Estimated by a model fitted to DFT

Compound	Symmetry	System	Theory	Result
HfO2	Pca21	As at the O position next to Sn at the Hf position (AsO–SnHf)	estimated DFT-HSE06	binding energy of the complex (> 0 is attractive) for (As_O–Sn_Hf)^{3-} from As_O^{-} + Sn_Hf^{2-} 0.22 eV
bixbyite In2O3	-	interstitial Li atom next to an interstitial N atom (Li_i–N_i)	surrogate DFT-HSE06	binding energy of the complex (> 0 is attractive) for (Li_i–N_i)^{2+} from Li_i^{+} + N_i^{+} -0.03 eV
cubic BAs	-	C at the As position next to an interstitial K atom (C_As–K_i)	surrogate DFT-HSE06	binding energy of the complex (> 0 is attractive) for (C_As–K_i)^{0} from C_As^{-} + K_i^{+} 0.71 eV
monoclinic ZrO2	P21/c	C at the Zr position next to Mo at the Zr position (CZr–MoZr)	ML-DFT-HSE06	binding energy of the complex (> 0 is attractive) for neutral defects 0.46 eV
bromellite (BeO)	-	Ga at the Be position next to an interstitial vanadium atom	surrogate DFT-HSE06	binding energy of the complex (> 0 is attractive) for Fermi level in the middle of the gap -0.36 eV
wurtzite GaN	P63mc	interstitial Li next to interstitial N	estimated DFT-HSE06	binding energy of the complex (> 0 is attractive) for (Li_i–N_i)^{+} from Li_i^{+} + N_i^{0} 0.52 eV
beta-Si3N4	P63/m	C on N's site next to interstitial vanadium (V, which isn't a vacancy)	estimated DFT-HSE06	binding energy of the complex (> 0 is attractive) for (C_N–vanadium_i)^{+} from C_N^{-} + vanadium_i^{2+} 2.36 eV
3C-SiC	F-43m	Ga at the C position next to Ga at the C position (GaC–GaC)	estimated DFT-HSE06	binding energy of the complex (> 0 is attractive) for neutral defects 0.86 eV